Estimates, from a fitted model

compound | ML-estimated lattice thermal conductivity [W/(m K)]
OsAl<sub>3</sub> = 5.5
Be<sub>3</sub>P<sub>2</sub> [I4<sub>1</sub>/acd, No. 142] = 21.7
TeTi(PtSb)<sub>2</sub> = 3.13
NbAgSn [F-43m, No. 216] = 2.58
Ga<sub>3</sub>Cu = 1.98
MgGe(NiSb)<sub>2</sub> = 2.86
PCu<sub>5</sub> = 1.33
ZrMoP = 13.2
KHg<sub>0.2</sub>Cd<sub>0.8</sub>Sb = 0.67
NaAgC = 4.21
Nb<sub>0.86</sub>Fe<sub>0.15</sub>Co<sub>0.85</sub>Sb [F-43m, No. 216] = 3.40
SiSbS3 = 2.00
PbS<sub>0.51</sub>Se<sub>0.49</sub> [Fm-3m, No. 225] = 1.54
Rh2AlNb = 7.3
SrPdP = 4.05
Pb<sub>0.4</sub>Sn<sub>0.4</sub>In<sub>0.04</sub>Ga<sub>0.16</sub>Te = 0.76
K<sub>3</sub>BSb<sub>2</sub> = 0.67
Sc<sub>0.01</sub>Dy<sub>0.99</sub>Ni<sub>0.74</sub>Bi<sub>1.76</sub> = 1.73
NiAs<sub>6</sub>Pd = 4.51
Pr<sub>2</sub>SiS<sub>5</sub> = 1.45
NdMn<sub>2</sub>O<sub>2</sub> = 5.6
Nb<sub>0.48</sub>Mo<sub>0.52</sub>B<sub>2</sub> = 44.6
Sr(HgSb)2 = 0.77
Sb<sub>2</sub>GaTe = 2.45